Compound  Space group  Case  Theory  Remark  Result
film of InSe (0001) (P63/mmc) on Na3AgO2 (011), lattice match 2  -  -  ML-r2SCAN+rVV10 with HSE06 band edges  -  valence band offset (InSe relative to Na3AgO2) -0.98 eV
amorphous Al19Hf12.8Ti4.7O63.5  -  -  ML-r2SCAN+rVV10  a learned potential made the glass  mass density ρm 5.92 g cm⁻³
CoFeIrNb  No. 47  (001) slab  ML-r2SCAN meta-GGA  -  surface energy per unit area 2.56 J m⁻²
La2PtGe  P21/m  (100) surface  ML-r2SCAN meta-GGA  -  surface energy per unit area 0.73 J m⁻²
Al2CaSi2  No. 164  -  ML-r2SCAN meta-GGA  -  mean linear CTE at room temperature 10.7 ppm/K
Pm-3m Cu3Au(100) on Fm-3m LiF(100)  -  -  ML-r2SCAN+rVV10 with HSE06 band edges  this method failed a lab check  n-SBH 5.41 eV
AlCuOSe  No. 24  Al on the Cu site (Al_Cu)  ML-r2SCAN with HSE06 band edges  further charges may be stable  trap level Et − Ev (0/-) 1.79 eV
amorphous Hf67Al20Sc13 oxide  -  -  ML-r2SCAN with HSE06's shift  a learned potential made the glass; this method failed a lab check  predicted Tauc band gap 5.57 eV
B7Gd3W  No. 63  -  ML-r2SCAN meta-GGA  -  electrical resistivity at 300 K 68 μΩ·cm
TeO2 (101) (paratellurite structure)–Ga (010) interface  -  -  ML-r2SCAN+rVV10 with HSE06 band edges  -  n-SBH 1.52 eV
β-In0.25Ga1.75O3/β-AlGaO3 on β-Al1.25In0.25Ga0.5O3(001)  -  -  an ML model of a dielectric-dependent hybrid with spin–orbit coupling  this method failed a lab check  valence band offset (β-In0.25Ga1.75O3 relative to β-AlGaO3) 0.15 eV
Cd5Hg5S6Se4  No. 115  -  ML-r2SCAN+rVV10  -  hole effective mass 0.79 m_0
amorphous Zn37W6.5O56.5  -  -  ML-r2SCAN+rVV10  a learned potential made the glass  mass density ρm 6.01 g cm⁻³
CrO6Y2Zn  No. 2  -  ML-r2SCAN+U  -  shear modulus G 60 GPa
NbIr3/AlAs (001) Schottky junction  -  -  ML-r2SCAN meta-GGA  -  specific interface energy γi 1.11 J m⁻²
CoFe3Ge4Pr2  No. 71  (001) slab  ML-r2SCAN meta-GGA  -  work function Φ 2.26 eV
Mn4Si5Sr6  No. 62  -  ML-r2SCAN, quasi-harmonic to first order  -  r²SCAN orientation-averaged coefficient of linear thermal expansion at room temperature 14.6 ppm/K
HfO3Te  No. 11  -  ML-r2SCAN and r2SCAN+rVV10  -  static εr 17.2
amorphous La17.3Ba14.8Si9.1O58.8  -  -  ML-r2SCAN+rVV10  a learned potential made the glass  mass density ρm 5.36 g cm⁻³
LaScO3 (010) (orthorhombic perovskite structure)–TiN (001) interface  -  -  ML-r2SCAN+rVV10  this method failed a lab check  work of separation W_sep 1.66 J m⁻²
a-Al0.8Ti0.2O1.16N0.29 on a SiGe3 substrate  -  -  ML-r2SCAN with hybrid band edges  a learned potential made the glass; this method failed a lab check  conduction-edge offset (Al0.8Ti0.2O1.16N0.29 relative to SiGe3) 1.45 eV
a-Al0.9Hf0.1N1.03 on a GaN substrate  -  -  ML-r2SCAN with hybrid band edges  a learned potential made the glass; this method failed a lab check  conduction-edge offset (Al0.9Hf0.1N1.03 relative to GaN) 0.90 eV
CrO4Rb2  No. 62  -  ML-r2SCAN+U  -  shear modulus G 14.0 GPa
I4PbSn  No. 2  -  ML-r2SCAN+rVV10  -  directionally averaged lattice thermal conductivity κl at room temperature for a monoisotopic composition (Peierls–Boltzmann equation, r2SCAN) 0.44 W/m-K